| Formula | Functional | Remark | Young's modulus of elasticity [GPa] |
|---|---|---|---|
| amorphous germanium-arsenic-selenium-sulfur (26 at.% Ge, 11 at.% As, 57 at.% Se and 6 at.% S) | ML-r²SCAN+rVV10 | a learned potential made the glass | 16.0 |
| amorphous Ge86Sn14 oxide | ML-r²SCAN+rVV10 | a learned potential made the glass | 49.0 |
| amorphous silver-antimony-tellurium-sulfur (10 at.% Ag, 37 at.% Sb, 17 at.% Te and 36 at.% S) | ML-r²SCAN+rVV10 | a learned potential made the glass | 23.5 |
| amorphous Mo84C16 at 2.153 g/cm³ | ML-r²SCAN+rVV10 | a learned potential made the glass | 203 |
| a-Pb22.7Y21.8O55.5 | ML-r²SCAN+rVV10 | a learned potential made the glass | 51.9 |
| a-Ta23.1Al7.7O69.2 | ML-r²SCAN+rVV10 | a learned potential made the glass | 95 |
| amorphous Ta41In34Ga25 oxide | ML-r²SCAN+rVV10 | a learned potential made the glass | 100 |
| a-Nb20.1La11.8O68.1 | ML-r²SCAN+rVV10 | a learned potential made the glass | 74 |
| a-Si23.6Lu11.6O64.7 | ML-r²SCAN+rVV10 | a learned potential made the glass | 78 |
| a-Nb17.2La15.9O66.9 | ML-r²SCAN+rVV10 | a learned potential made the glass | 76 |
| amorphous iron-strontium-boron (81 at.% Fe, 5 at.% Sr and 14 at.% B) | ML-r²SCAN | a learned potential made the glass; the modulus is about 15% above a fully relaxed glass's | 124 |
| a-Ta19.5Hf5.7Ti4.8O69.9 | ML-r²SCAN+rVV10 | a learned potential made the glass | 103 |